Compound & Method & Free energy of segregation to grain boundaries [eV] \\
\hline
Ge solute in Cu at 500 K & ML-r2SCAN & -0.39 \\
Tl solute in Al at 650 K & ML-r2SCAN & -0.75 \\
In solute in Au at 600 K & ML-r2SCAN & -0.25 \\
P solute in Ir at 650 K & ML-r2SCAN & -1.78 \\
Cl in hcp Co at 650 K & ML-r2SCAN & -1.11 \\
Hg solute in Mo at 400 K & ML-r2SCAN & -1.33 \\
Cd solute in Ti at 800 K & ML-r2SCAN & -0.25 \\
Li solute in Ta at 750 K & ML-r2SCAN & -0.89 \\
Bi in Ta at 850 K & ML-r2SCAN & -0.70 \\
Nb in Al at 700 K & ML-r2SCAN & -0.37 \\
N in Ni at 600 K & ML-r2SCAN & -0.85 \\
Sn in Ti at 450 K & ML-r2SCAN & -0.24 \\